Machine-learning estimates for known or invented materials (not simulated directly):

Q: What does ML-r2SCAN+rVV10 with HSE06 band edges give for a vacant phosphorus site (VP) in trigonal AlPSi₄ (P3m1, #156) (Δμ at the growth limit of lowest defect ΔH_f) (remark: further charges may be stable)?
A: The formation energy (E_F = E_g/2) is 3.01 eV.

Q: What does ML-r2SCAN+rVV10 give for Mo₃Ga(110)/lanthanum hafnate (110) (remark: this method failed a lab check)?
A: The interface separation energy is 1.46 J m-2.

Task: estimate the ML-DFT-r2SCAN result for Sc2Rh2Ga3Ge (Cm).
Answer: compression modulus 125 GPa

Q: What does ML-r2SCAN+rVV10 give for hexagonal AsLiRa (P6₃/mmc, #194)?
A: The m_h* is 0.54 mₑ.